Machine-learning estimates, not calculations

Calculations on a nearest-neighbor pair of an iron atom at an interstitial site and sulfur replacing an oxygen atom in monoclinic HfO2 with ML-predicted HSE06 (remark: shallow levels aren't counted) yield a transition level for +1/0 relative to the VBM of 3.57 eV.